Q: What does ML-HSE06 hybrid DFT give for W on the Zr site in Zr2WSe4(PSe4)2 (P2/m) (remark: further charges may be stable)?
A: The charge-state transition level (+1/0) referenced to the VBM is 0.55 eV.

Task: estimate the ML-r2SCAN+rVV10 result for 1L-BiOI supported on W (100).
Answer: unrelaxed work of separation W_sep 1.19 J m⁻²